Surrogate-model predictions for possibly hypothetical materials.

When the (2-1-12) surface of BiAlTeO6 in P312 is calculated with ML-r2SCAN meta-GGA, the surface energy is 1.0 J/m2.